Estimated by a model fitted to DFT

interface between Pt3Sn (111) and Ti-terminated 211 MAX-type Ti2SC (0001)
functional: surrogate r²SCAN+rVV10
remark: this method has passed no lab check, and failed one on pairs that react
work of separation: 4.9 J/m²

Pd7Se4 (110) (P21212)/Cu (100) (Fm-3m) junction
functional: surrogate r²SCAN+rVV10
work of separation: 2.62 J/m²